Estimates, from a fitted model

# ML-estimated high-frequency dielectric constant; ML-estimated Young's modulus [GPa]; ML-estimated band gap [eV]
GdSbO4 [C2/c, #15] = 4.0 162 4.37
Li2Br3Cl = 3.4 17.8 2.92
Bi0.28Y0.72VO4 = 4.5 116 2.85
GeP2S6 = 5.2 22.1 2.78
AgGaSiTe4 [I-4] = 9 45.7 1.50
SrCl1.4I0.6 = 3.3 36.5 6.19
Ca3Co2Br2O5 [I4/mmm] = 4.3 91 2.09
FeB2O4 [Fd-3m, #227] = 3.1 233 3.64
Cd3PtC3O10 = 3.5 80 3.39
KFeTe2 = 7.7 23.9 0.53
Rb4Ti2GeF16 = 2.1 40.1 5.16
Nd2CdSe4 [Fd-3m, #227] = 6.4 51 1.81
Ag0.95Na0.05F = 3.2 32.7 3.04
Ge0.96As0.04Se2 = 6.6 30.0 2.21
Al0.384In0.256C0.13Ga0.23N = 4.6 198 3.32
Nd(FeO2)3 [C2] = 5.2 158 1.89
Zn2Cr2TeO8 = 4.2 198 2.70
Al0.544Zr0.096In0.13Ga0.23N = 4.8 239 3.84
Na4SiAu4Se10 = 6.9 23.8 1.63
Li3Tm4TaO10 = 3.8 166 4.82
MgP2Sn = 7.9 74 1.92
Er3HfFeCl15 = 3.2 30.2 3.13
MnP2O4 = 3.0 67 4.54
Eu3Ga4AsO12 = 3.8 149 2.92